ML-r2SCAN with HSE06 band edges predicts that substitutional nitrogen on the sulfur site in AgZn2InS4 (No. 121) (at the allowed chemical potentials that minimize its formation energy) (remark: further charges may be stable) has a defect formation energy at the valence band maximum (q = 0) of 3.8 eV.
ML-r2SCAN predicts that CuTi2(VO4)3 (No. 167) has an elastic constant C33 of 159 GPa.
ML-r2SCAN predicts that Y2ScTiZn3Si2 (No. 38) has a spectral width of the indefinite-permittivity range of 0.00 eV.
ML-r2SCAN predicts that Ba2Pd2Au (No. 38) has a reflectance at 450 nm of 40 %.
ML-r2SCAN predicts that CoPt8Cu2 (No. 12) has a free-carrier plasma energy without interband screening of 3.5 eV.
ML-r2SCAN+U predicts that KRaUO4 (No. 59) has a magnetization M of 0.00 μ_B/atom.
ML-r2SCAN predicts that Sc5Ni4MoAu6 (No. 31) has an atomization energy per atom with SOC of 4.7 eV atom⁻¹.
ML-r2SCAN predicts that Rh2S (I4/mmm) has an imaginary dielectric function ε2 (interband only) at 1.25 eV of 28.